Estimates from a network trained on simulations for materials that may not exist (not simulated directly)

Calculations on Ca vacancy diffusion in tetragonal Ca7SrGe8O24 (I4mm) (ion charge: 2, path: the easiest) with ML-r2SCAN on a learned potential's paths yield a migration energy barrier of 3.1 eV.
With ML-r2SCAN on a learned potential's paths, we obtain for Ca diffusing interstitially in orthorhombic CaIrSe3 (Cmcm) (path: the easiest) a migration energy barrier of 0.7 eV.
Calculations on S diffusing interstitially in cubic calcium monosulfide (Fm-3m) (path: the easiest) with ML-HSE06 on a learned potential's paths yield a migration energy barrier of 0.3 eV.
Calculations on Sb diffusing interstitially in triclinic SbB7O12 (P1) (ion charge: 2, path: the easiest) with ML-HSE06 on a learned potential's paths yield a migration energy barrier of 0.9 eV.
With ML-r2SCAN on a learned potential's paths, we obtain for Zn migration by the vacancy mechanism in TaZn (I41/amd) (path: the easiest) a migration energy barrier of 0.6 eV.
Calculations on Pd diffusing interstitially in monoclinic PdSnTe4 (P2/m) (path: the easiest) with ML-r2SCAN on a learned potential's paths yield a migration energy barrier of 0.7 eV.
With ML-r2SCAN on a learned potential's paths, we obtain for O vacancy diffusion in orthorhombic AgSbTeO6 (Imma) (ion charge: -2, path: the easiest) a migration energy barrier of 1.0 eV.
Calculations on Al migration by the interstitial mechanism in In3AlP4 (R-3m) (charge: 3, path: the easiest) with ML-HSE06 on a learned potential's paths yield a migration energy barrier of 1.1 eV.